# Learned estimates of DFT results for real and hypothetical materials

ML-DFT (r2SCAN) run on GeSi2O6 [P6_3/mmc], (10-13) surface, from the bulk band edges finished: ionization potential (IP) = 8.78 eV